Surrogate-model predictions

zinc-blende ZnSe, Mo atom at an interstitial site, q = +2 / ML-r2SCAN / migration barrier 1.09 eV
ZnO (P63mc), Ge migration by the vacancy mechanism, wurtzite, on Zn's site, paired with a vacancy of Zn, charge 0 / surrogate r2SCAN / migration enthalpy 1.69 eV
GaSb (F-43m), Ta on Ga moving with a neighbouring V_Ga with charge 0, zinc-blende / ML-estimated r2SCAN / migration enthalpy 1.83 eV
YOF, mobile interstitial Zr in the +2 charge state, rhombohedral / ML-r2SCAN / migration barrier 1.87 eV
rutile GeO2, N atom at an interstitial site [+3] / estimated r2SCAN / migration energy 1.26 eV
InGaZnO4, Co atom at an interstitial site, q = +1, ordered crystalline / ML-r2SCAN / hopping barrier for long-range diffusion 0.57 eV
SrTiO3 (I4/mcm), vacancy-mediated Te diffusion, tetragonal, on O's site, paired with a vacancy of O, charge +2 / ML-predicted r2SCAN / hopping barrier for long-range diffusion 1.46 eV
SiGe (F-43m), +3 state of La atom at an interstitial site, ordered zinc-blende / surrogate r2SCAN / kinetic barrier to long-range diffusion 1.51 eV
Al2O3, +2 state of interstitially diffusing Re, θ-phase / ML-estimated r2SCAN / activation energy for migration 1.26 eV
In2O3 (Ia-3), interstitial Ge diffusion, bixbyite, charge +2 / estimated r2SCAN / migration barrier 1.23 eV
LaAlO3, interstitially diffusing Fe, q = +2, rhombohedral / ML-r2SCAN / rate-limiting migration barrier 1.85 eV
zinc-blende AlAs, Ni_Al bound to a nearest-neighbour Al vacancy in the -2 charge state / surrogate r2SCAN / kinetic barrier to long-range diffusion 1.99 eV
Si, Re on Si moving with a neighbouring V_Si [+1], diamond-cubic / estimated r2SCAN / hopping barrier for long-range diffusion 2.17 eV
NiSi2 (Fm-3m), Zn hopping via vacancies, fluorite-type, on Si's site, paired with a vacancy of Si / ML-estimated r2SCAN / long-range migration barrier 1.75 eV
zinc-blende ZnTe, Ge atom at an interstitial site [+2] / estimated r2SCAN / long-range migration barrier 0.96 eV
wurtzite GaN, substitutional Re on the Ga sublattice diffusing with a Ga vacancy in the -4 charge state / estimated r2SCAN / migration enthalpy 2.28 eV
orthorhombic YF3, diffusing Ta interstitials carrying total charge +2 / surrogate r2SCAN / migration energy 1.67 eV
CaF2 (Fm-3m), Se migration by the vacancy mechanism, fluorite-type, on F's site, paired with a vacancy of F, charge +2 / ML-r2SCAN / kinetic barrier to long-range diffusion 1.93 eV
Cu2O (Pn-3m), Pd in interstitial configuration carrying total charge 0, cuprite / ML-r2SCAN / long-range migration barrier 0.61 eV
GaP, Na_i(+1), zinc-blende / surrogate r2SCAN / energy barrier for diffusion (excluding formation) 1.02 eV
Y2O3 (Ia-3), -1 state of As substituting O and migrating via a O vacancy, bixbyite / surrogate HSE06 / kinetic barrier to long-range diffusion 2.93 eV
CdTe (F-43m), N in interstitial configuration in charge state -1, zinc-blende / ML-HSE06 / hopping barrier for long-range diffusion 1.02 eV
bixbyite Sc2O3, interstitial Lu atom in charge state +3 / ML-predicted r2SCAN / migration barrier 2.23 eV
TaC (Fm-3m), In migration by the vacancy mechanism, rock-salt, on Ta's site, paired with a vacancy of Ta / ML-estimated r2SCAN / migration barrier 5.05 eV
monoclinic ZrO2, -6 state of Be_Zr with a neighbouring V_Zr / ML-r2SCAN / diffusion barrier 1.84 eV
4H-SiC, interstitial S atom in the +1 charge state / ML-estimated r2SCAN / migration barrier 1.85 eV
WS2, interstitially diffusing Be in charge state +2, bulk 2H / ML-predicted r2SCAN / long-range migration barrier 0.62 eV
HfZrO4, Cd_int carrying total charge 0, ordered ferroelectric / estimated HSE06 / rate-limiting migration barrier 1.37 eV